Estimates from a network trained on simulations (not calculations):

When monoclinic BiVSbPO$_8$ [#12] is calculated with ML-GW (G0W0@r²SCAN), the predicted band gap is 3.88 eV.
When Li on Sr's site in Sr5Ge2N6 [C2/c] is calculated with ML-HSE06 hybrid DFT (remark: further charges may be stable), the transition level above valence band (+1/0) is 0.01 eV.
We ran ML-r2SCAN meta-GGA on rhombohedral Na8PuO6 [R-3, #148] and found that its hole mass is 25.7 m_e.
We ran ML-HSE06 + SOC on In0.75Al0.25P/AlAs0.8125P0.1875 on GaAs(001) (remark: this method failed a lab check) and found that its hole barrier from the first layer into the second is 0.10 eV.
When a Cd atom occupying a Sc lattice site in orthorhombic ScAgCl$_4$ [#65] is calculated with an ML model of the study of a defect (r²SCAN, against HSE06's band edges, with one trapped carrier's self-interaction removed) (remark: further charges may be stable), the defect's formation energy in mid-gap, under the growth that favours it is -0.12 eV.
When amorphous Ta$_{22}$Zn$_8$Se$_{70}$ (at.%) is calculated with ML-r²SCAN+rVV10 (remark: a learned potential made the glass), the density is 6.28 g/cm³.
We ran an ML model of a dielectric-dependent hybrid + SOC on KTa0.5Nb0.5O3/Sr0.5Pb0.5ZrO3 on Ca0.5Pb0.5HfO3(001) (remark: this method failed a lab check) and found that its hole barrier from the first layer into the second is -0.84 eV.
When cubic Ba$_2$As$_7$I(110) [#198] is calculated with ML-r2SCAN meta-GGA, the ionization energy is 4.52 eV.